Every entry in this file is a machine-learned estimate of what the listed functional would return, not a calculated or measured result. Some random noise has been added.

Going by ML-estimated HSE, the E_bind (neutral defects, positive if bound) for a Zn dopant on a Si site next to Au at an interstitial site in zinc-blende Si₀.₅Ge₀.₅ (compositionally ordered alloy) should be about 1.18 eV.
Question: For a boron–titanium defect pair (B_Si–Ti_i) in diamond cubic elemental silicon, what is the E_bind (energy cost of separating the pair) for neutral pair from neutral constituents in ML-estimated HSE? Answer: about 1.8 eV.
If ML-estimated HSE is used for Te on Si's site next to interstitial Zn in diamond cubic Si (Fd-3m), the resulting binding energy Eb for neutral defects (positive if bound) is about 0.36 eV.
As for the Mo interstitial adjacent to the Cr interstitial in α-Ge, the binding energy E<sub>b</sub> for neutral pair from neutral constituents (positive if bound) with ML-estimated HSE comes out at about 1.7 eV.
Q: What is the ML-estimated HSE binding energy (positive if they attract) (between neutral defects) for the complex formed by a P atom occupying a Si lattice site and a Zr atom occupying a Si lattice site (P(Si)–Zr(Si)) in zinc-blende Si₀.₅Ge₀.₅ (F4̄3m, no. 216, long-range-ordered alloy)? A: 0.27 eV.
